To the reader: each result here is what a machine-learned model estimates the named functional would give, not a calculation or measurement. Some random noise has been added.

According to ML-HSE06, the pair binding strength (energy by which the neutral pair lies below its separate neutral constituents) for a single Mn interstitial in the first coordination shell of Cr on a host lattice site in germanium equals 2.09 eV.
Result for a defect pair in SiGe with substitutional F on the Ge site next to interstitial Fe, ML-HSE06 level, pair binding energy (neutral charge states, negative if unbound): about 2.8 eV.
The table lists the ML-HSE06 neutral complex binding energy for a vacant Ge site and interstitial Cu on neighbouring sites in SiGe, ordered as zinc blende (the real alloy is random) as 2.91 eV.
According to ML-HSE06, the binding energy of the added interstitial for the defect in germanium made by adding the W interstitial to a cluster of three Ga substituted next to a vacancy (remark: all defects neutral) equals about 2.8 eV.
Density functional theory with ML-HSE06 puts the neutral-pair binding energy for substitutional N on the Si site and a single Sc interstitial side by side in silicon at about 2.18 eV.
Density functional theory with ML-HSE06 puts the pair stabilization energy (energy saved by combining two neutral defects into a neutral complex) for the nearest-neighbour configuration of Zr occupying one Ge site and an interstitial Au atom in Ge at about 2.5 eV.
Entry for the W interstitial and P substituting for Ge in adjacent positions in the Ge (Fd-3m) lattice: ML-HSE06 pair dissociation energy (energy needed to split the neutral pair into isolated neutral defects) = 1.04 eV.
For a single Cu interstitial held at the vacancy-dopant cluster Zn2V in Si (Fd-3m), the ML-HSE06 interstitial detachment energy (cost of moving the added interstitial far from the cluster, all species neutral) is 2.7 eV.
For the Sc interstitial in the first coordination shell of In substituting for Si in SiGe, the binding energy (separated minus paired, all defects neutral) expected from ML-HSE06 is 1.52 eV.
Based on ML-HSE06, the overall cluster binding energy (all species neutral, positive when more stable than the fully separated parts) for a single SbN3V defect in silicon is estimated at 9.29 eV.
For a defect pair in SiGe with substitutional vanadium on the Ge site next to the Si monovacancy, we find the ML-HSE06 binding energy (neutral pair relative to its separate neutral parts, positive if bound) to be about 2.3 eV.
The predicted trap binding energy (last interstitial only, all species neutral, positive if trapped) for a single C interstitial trapped by a vacancy with four P on neighbouring lattice sites in silicon, using ML-HSE06, is about 0.55 eV.
In this work, the pair stabilization energy (energy saved by combining two neutral defects into a neutral complex) for Hf substituting for Ge immediately neighbouring one Ni atom in an interstitial position in SiGe, ordered as zinc blende (the real alloy is random) at the ML-HSE06 level is 1.02 eV.
ML-HSE06 puts the pairwise binding energy for substitutional Zn on the Ge site directly beside interstitial Pt in SiGe (remark: all defects neutral) at 1.7 eV.
The short answer is that the ML-HSE06 pair stabilization energy (energy saved by combining two neutral defects into a neutral complex) for Ba substituting for Ge as a nearest neighbour of Au substituting for Ge in germanium is 1.3 eV.
For the defect-defect binding energy of the first-neighbour pair formed by N occupying one Ge site and Co occupying one Si site in SiGe (F-43m) (remark: all defects neutral), ML-HSE06 yields 2.28 eV.
